| Crystal | Functional | Remark | Predicted band gap E_g including band-tail states [eV] |
|---|---|---|---|
| Si₀.₅₄Sr₀.₄₆O₀.₈₈₆N₀.₄₃₆ glass | ML-HSE06 | a learned potential made the glass | 3.82 |
| (SiO₂)₀.₉₈₅(La₂O₃)₀.₀₁₅ glass | ML-HSE06 | a learned potential made the glass | 6.26 |
| (Al₂O₃)₀.₂₆₆(MgO)₀.₅₁₉(SiO₂)₀.₂₁₅ glass | ML-r2SCAN | a learned potential made the glass | 3.94 |
| (SiO₂)₀.₆₆₇(La₂O₃)₀.₃₃₃ glass | ML-HSE06 | a learned potential made the glass | 5.71 |